Surrogate-model predictions (not simulated directly)

With ML-r²SCAN, we obtain for La3NiSe4 [I-42d, No. 122] an estimated band gap of 0.03 eV.